Learned estimates of DFT results for real and hypothetical materials:

TlBiSeS (space group #166) by ML-HSE06 → estimated E_gap 0.62 eV
K4Ga3Cu3Si3Te12Se6 (space group C2) by ML-HSE06 → estimated E_gap 1.72 eV
Ca(O2)2 (space group P2/m) by ML-HSE06 → estimated E_gap 2.01 eV
Ba2InTe4 (space group #2) by ML-HSE06 → estimated E_gap 1.20 eV
CuFeGeRhO5 (space group #156) by ML-HSE06+D3 → estimated E_gap 1.61 eV
KAg3Zn2Cl8 (space group #11) by ML-HSE06 → estimated E_gap 3.95 eV
S9H3SnCl4F2N2 (space group #2) by ML-HSE06 → estimated E_gap 2.28 eV
BaPdW2O8 (space group #84) by ML-GW (G0W0 from HSE06) → estimated E_gap 5.06 eV
ScAsSe3 (space group R3m) by ML-GW (G0W0 from r2SCAN) → estimated E_gap 1.47 eV
KP2 (space group #14) by ML-GW (G0W0 from r2SCAN) → estimated E_gap 2.45 eV
ordered Cd0.2Zn0.8S (space group #156) by ML-GW (G0W0 from HSE06) → estimated E_gap 3.30 eV
Mg2Al4At2Cl17 (space group P1) by ML-HSE06 → estimated E_gap 1.82 eV
Fr8K3Hf2Ge3S14 (space group #2) by ML-GW (G0W0 from r2SCAN) → estimated E_gap 2.93 eV
AlCl3 (space group R-3c) by ML-HSE06 → estimated E_gap 5.53 eV
KCr3CoIrCl12 (space group Pna21) by ML-HSE06 → estimated E_gap 2.54 eV
K6GaP3 (space group #11) by ML-HSE06 → estimated E_gap 1.45 eV
Tb4Zr3TiO14 (space group #12) by ML-HSE06 (remark: 4f levels left out) → estimated E_gap 4.59 eV
Na3VOSe3 (space group #160) by ML-HSE06+D3 → estimated E_gap 2.35 eV
Ba7Gd7MnCu7Te22 (space group #9) by ML-DD-r2SCANH with spin-orbit coupling → estimated E_gap 1.26 eV
BeCrO4 (space group #88) by ML-HSE06 → estimated E_gap 3.37 eV
GaF3 (space group #63) by ML-HSE06+D3 → estimated E_gap 7.96 eV
C16H24N2NiO14S2 (space group #2) by ML-HSE06 → estimated E_gap 3.81 eV
Ag2CuNbTe4 (space group #111) by ML-HSE06 → estimated E_gap 1.52 eV
Hf15Al4GeAsO40 (space group #12) by ML-DD-RSH-CAM → estimated E_gap 3.23 eV
Hf3Co4Sb4 (space group #121) by ML-GW (G0W0 from r2SCAN) → estimated E_gap 0.95 eV
CsAlTiO4 (space group #216) by ML-HSE06 → estimated E_gap 6.08 eV
Ba2CoV2Si4O14 (space group #20) by ML-HSE06 → estimated E_gap 2.61 eV
Rb2HgSiS4 (space group I-42m) by ML-DD-r2SCANH with spin-orbit coupling → estimated E_gap 4.00 eV
Cs3HfOF5 (space group I4mm) by ML-HSE06 → estimated E_gap 6.08 eV
LiCuAl2S4 (space group #116) by ML-GW (G0W0 from r2SCAN) → estimated E_gap 3.07 eV
SnVO4 (space group #113) by ML-HSE06 → estimated E_gap 2.73 eV
AgOsOCl4 (space group P-1) by ML-HSE06 → estimated E_gap 0.63 eV